| crystal | space group | system | theory | remark | result |
|---|---|---|---|---|---|
| Ni2 O6 Te1 W1 | R3 | - | ML-r2SCAN+U | - | estimated band gap E_g 1.58 eV |
| O8 Sr3 V2 | R3̄m | O–V exchange defect, charge: 0 | ML-r2SCAN+U | - | energy cost of swapping two nearby atoms 9.14 eV |
| amorphous Te₀.₄₆S₀.₃₂Ga₀.₁₁Ge₀.₁₁ | - | - | an ML model of a learned potential | - | volumetric mass density 4.52 g/cm^3 |
| Al₃Cu on a-ZrO₂ | - | - | ML-r²SCAN | a learned potential made the glass; this method failed a lab check | EWF 3.62 eV |
| Ge2 Sb2 Se3 Te2 | P3̄m1 | - | ML-HSE06+D3 | - | ΔE_f -0.17 eV/atom |
| C10H10Fe2O12 | P21/c | - | ML-r2SCAN+rVV10 | - | electron band mass 12.3 m_e |
| Li1 N64 V63(1 1 1) surface | Fm3̄m | - | an ML model of the study of adsorption in HSE06 (starting from r2SCAN's structures) | - | hybrid-DFT (HSE06) adsorption energy for *H -0.95 eV |
| amorphous S₀.₃₇Ge₀.₂₆Se₀.₂Ga₀.₁₇ | - | - | ML-r2SCAN+D3 | a learned potential made the glass | formation energy per atom (ΔE_f) -0.38 eV/atom |
| Fe2 Ge1 N4 Zn1 | R3̄m | - | ML-r²SCAN | - | shear elastic modulus 87 GPa |
| BaMg2Al3Ru | R3m | (11-20) surface | ML-r²SCAN | - | work function 3.49 eV |
| amorphous silicon aluminum oxynitride (Si₀.₅₇Al₀.₄₃O₁.₂₃₃N₀.₃₆₈) | - | - | an ML model of a learned potential | - | volumetric mass density 2.68 g/cm^3 |
| Al | Fm3̄m | vanadium dissolved at low concentration | ML-r²SCAN | - | solution energy relative to the elemental solute -0.74 eV |